A fitted model's guesses for materials that may not exist.

Calculations on tetragonal Fe5GeTe2 (I4/mmm) with ML-r2SCAN+rVV10 yield a largest sphere-integrated spin magnetic moment of 2.89 μB.
Calculations on MnRuO3 (P-421m) with ML-r2SCAN yield a largest sphere-integrated spin magnetic moment of 3.84 μB.
Calculations on Al4FeNi2Rh3 (P4/mmm) with ML-r2SCAN yield a largest sphere-integrated spin magnetic moment of 2.51 μB.
Calculations on CaRuZn3 (Pm-3m) with ML-r2SCAN yield a largest sphere-integrated spin magnetic moment of 0.50 μB.
With ML-r2SCAN+rVV10, we obtain for tetragonal NiFeS2 (P-4m2) a largest sphere-integrated spin magnetic moment of 2.99 μB.
With ML-r2SCAN, we obtain for tetragonal Cr3PtCl (P-4m2) a largest sphere-integrated spin magnetic moment of 3.24 μB.
With ML-r2SCAN+U, we obtain for tetragonal BiCrIrO6 (P42nm) a largest sphere-integrated spin magnetic moment of 2.38 μB.
With ML-r2SCAN, we obtain for orthorhombic Y2PtCuGa4 (Amm2) a largest sphere-integrated spin magnetic moment of 0.23 μB.
With ML-r2SCAN+U, we obtain for hexagonal Mn5(AsO4)3Br (P63/m) a largest sphere-integrated spin magnetic moment of 4.28 μB.
Calculations on monoclinic AlCr2O8(NO2) (C2/m) with ML-r2SCAN+U+rVV10 yield a largest sphere-integrated spin magnetic moment of 0.86 μB.
Calculations on ScCrN2 (P63/mmc) with ML-r2SCAN yield a largest sphere-integrated spin magnetic moment of 2.15 μB.
With ML-r2SCAN+rVV10, we obtain for monoclinic Ni2SnTe3 (Pc) a largest sphere-integrated spin magnetic moment of 0.46 μB.
With ML-r2SCAN+U, we obtain for monoclinic NaMnO(PO4) (Cc) a largest sphere-integrated spin magnetic moment of 2.49 μB.
With ML-r2SCAN, we obtain for tetragonal HfBaPd2Ir2Ga2 (P-4m2) a largest sphere-integrated spin magnetic moment of 0.24 μB.
Calculations on orthorhombic Mn2C2O7 (Cmcm) with ML-r2SCAN+U yield a largest sphere-integrated spin magnetic moment of 3.97 μB.
Calculations on monoclinic Ni2Au (P2/c) with ML-r2SCAN yield a largest sphere-integrated spin magnetic moment of 0.84 μB.